Machine-learning estimates, not calculations

Formula, Theory, Remark, Work of separation W_sep [J/m2]
In(101) on top of MgB4(001), estimated r2SCAN+rVV10, this method failed a lab check: work of separation, 1.49
PdCu3(111) on top of Ba3Nb2O8(0001), estimated r2SCAN+rVV10, this method failed a lab check: work of separation, 0.48
P-3m1 TiS2(0001) on P63/mmc SrAgP(10-12), estimated r2SCAN+rVV10, -, 1.08
Fd-3m PrMg2(100) on I41md NbP(001), estimated r2SCAN+rVV10, -, 2.95
HfN(100) on top of TiO2(100) (P4_2/mnm), estimated r2SCAN+rVV10, this method failed a lab check: work of separation, 1.95
AlInP2(112) [zincblende (110)] on top of BaH2(100), estimated r2SCAN+rVV10, -, 1.24
TmMg(100) on top of ZnO(10-10), estimated r2SCAN+rVV10, this method failed a lab check: work of separation, 2.9
UO3(110) on top of GaAs(110), estimated r2SCAN+rVV10, -, 1.05
Pb(110) on top of ZnCN2(110), estimated r2SCAN+rVV10, this method failed a lab check: work of separation, 0.43
P42/mnm IrO2(110) on P4/nmm SrTiN2(001), estimated r2SCAN+rVV10, this method failed a lab check: work of separation, 1.64
I-42d CuBS2(101) on Pmc21 ScAlN2(010) [wurtzite (10-10)], estimated r2SCAN+rVV10, -, 1.92
YPt3(100) on top of Ta2B(211), estimated r2SCAN+rVV10, -, 5.14
R-3m B13C2(01-12) on Fm-3m CoSi2(110), estimated r2SCAN+rVV10, -, 4.13
Ir3Ge7(100) on top of Ti3AlC(110), estimated r2SCAN+rVV10, -, 4.34
CuInSe2(110) on top of CaSe(100), estimated r2SCAN+rVV10, -, 0.33
Cu6Sn5(100) on top of tetragonal MoO2(001), estimated r2SCAN+rVV10, -, 1.26
Zr2Si(101) on top of Ni3Sn4(20-1), estimated r2SCAN+rVV10, -, 3.03
YCo5(0001) on top of bcc W(110), estimated r2SCAN+rVV10, -, 5.04
I41/amd ThCl4(001) on F-43m CdS(110), estimated r2SCAN+rVV10, -, 0.25
K(100) on top of W2B(101), estimated r2SCAN+rVV10, -, 1.1
Ti6Ge5(011) on top of ScPt(110), estimated r2SCAN+rVV10, -, 2.36
Pm-3n V3Ge(111) on Pm-3m YB6(111), estimated r2SCAN+rVV10, -, 3.3
Hf5Al3N(10-10) on top of CaGeN2(001), estimated r2SCAN+rVV10, this method failed a lab check: work of separation, 2.62
YH2(110) on top of SrAg5(11-21), estimated r2SCAN+rVV10, -, 1.59